Sr2P2S6 [P21/c], substitutional N on the S site (N_S) by ML-r2SCAN with HSE06 band edges (remark: further charges may be stable) -> (0/-) charge transition level above the VBM 1.29 eV
single-layer platinum ditelluride contacted by hafnium ditelluride by ML-r2SCAN+rVV10 -> work per unit area to rigidly separate the interface 0.25 J m-2